Machine-learning estimates, not calculations

According to surrogate r2SCAN+rVV10, a PdCu3(100)/Hf5Te4(100) junction has a work of separation of 1.66 J/m².